Formula; Symmetry; System; Functional; Remark; Result
rhombohedral ordered BeSe₀.₇₅S₀.₂₅; R3m; (112̄0) surface, from the bulk band edges; ML-DFT (r2SCAN); -; IP 6.01 eV
MnGe2O5; Cmcm; -; ML-hybrid DFT (HSE06); -; predicted bandgap energy 2.36 eV
hexagonal Nb₅NiSi₃; P6₃/mcm; (112̄0) surface; ML-DFT (r2SCAN); -; E_surf 2.49 J m⁻²
P63/mmc Ti2AlN(0001) on P21/c SrBiO3(10-1); -; -; ML-r2SCAN+rVV10 with HSE06 band edges; this method failed a lab check; n-type SBH -0.08 eV
triclinic Cs₇PbP₇S₁₅; P1; neutral P monovacancy, at the P-rich extreme; ML-r2SCAN+rVV10; -; ΔE_f 1.19 eV
ErPdBi; F-43m; at 300 K; ML-DFT (r2SCAN); -; phonon thermal conductivity of the isotopically pure crystal 7.5 W/(m K)
monoclinic CeP₂; Cc; -; ML-HSEsol; -; high-frequency dielectric constant 15.7
monoclinic SrCa₂SnTe₄; Cm; (001) surface; ML-DFT (r2SCAN); -; IP 4.48 eV